Note: every value here is a machine-learned estimate of the named method's result; none was calculated or measured. Some random noise has been added.

Estimated HSE06 binding energy for neutral defects (positive if bound) for interstitial Ag next to interstitial Zr in ZrSiO4 (I41/amd): about 0.37 eV.
Modelling an Au–Ta defect pair ($\mathrm{Au_{Zn}}$–$\mathrm{Ta_{Zn}}$) in zinc telluride (F$\bar{4}$3m) with estimated HSE06, one finds that the binding energy (positive if they attract) (between neutral defects) is 2.3 eV.
Estimated HSE06 | a complex of a vacancy on the O sublattice and Sb on the O site in cubic scandia (Ia-3) | pairing energy (positive means attraction) for neutral pair from neutral constituents | about 3.37 eV
Note that the estimated HSE06 binding energy (positive if they attract) (between neutral defects) for a vacancy of Ga next to interstitial Pd in zinc-blende GaAs (F-43m) is about 3.3 eV.
Method: estimated HSE06; property: binding energy (positive if they attract) (between neutral defects); structure: a pair made of Mo at an interstitial site and vanadium at an interstitial site in zinc-blende CdTe; value: 3.5 eV.
What does estimated HSE06 give for the binding energy E$_{b}$ (neutral defects, positive if bound) of a vacancy of W next to F on S's site in 2H-WS2 (P63/mmc)? 2.0 eV.
In the case of interstitial zirconium complexed with interstitial boron (Zr_{i}–B_{i}) in C-type Y2O3, the E_bind for neutral pair from neutral constituents (energy released on pairing) from estimated HSE06 is 2.00 eV.
The value we adopt for the estimated HSE06 association energy for neutral defects (energy released on pairing) of the Mo_i-Cr_i complex in 2H-WSe2 is 2.7 eV.
The estimated HSE06 data give the pairing energy for neutral pair from neutral constituents (positive = bound) for the $\mathrm{Cu_{i}}$-$\mathrm{Zr_{i}}$ complex in 2H-tungsten diselenide (P6$_3$/mmc, No. 194) as 0.5 eV.
With estimated HSE06, the binding energy (positive if they attract) (between neutral defects) for Fe replacing N adjacent to Ni replacing Si (Fe_N–Ni_Si) in sinoite (Si2N2O) is 2.7 eV.
For the E$_b$ (neutral defects, isolated defects minus complex) for the complex formed by Hf on the In site and interstitial Al ($\mathrm{Hf_{In}}$–$\mathrm{Al_{i}}$) in CuAu-I ordered InGaAs$_2$ (alloy in an ordered configuration), the estimated HSE06 value is 0.65 eV.
For reference, the estimated HSE06 binding energy (positive if they attract) (between neutral defects) for a defect pair of interstitial Ti and interstitial Au in tetragonal SnO is 0.60 eV.
Going by estimated HSE06, the binding energy (positive if they attract) (between neutral defects) for the cadmium–copper complex (Cd_{Sn}–Cu_{Sn}) in tetragonal tin(II) oxide should be about 0.30 eV.
With exchange and correlation described by estimated HSE06, the pairing energy (positive means attraction) for neutral pair from neutral constituents for a defect pair of selenium substituting for oxygen and chromium at an interstitial site in anatase TiO2 (I4_1/amd) is 0.29 eV.
For a system consisting of the boron–carbon complex (B_Hf–C_O) in HfSiO4 (I41/amd, #141), the estimated HSE06 E_b (energy cost of separating the pair) for neutral pair from neutral constituents is 2.8 eV.
For the binding energy (positive if they attract) (between neutral defects) of the complex formed by Se replacing O and a Cl interstitial defect (Se(O)–Cl(i)) in ZnO, estimated HSE06 yields 0.4 eV.
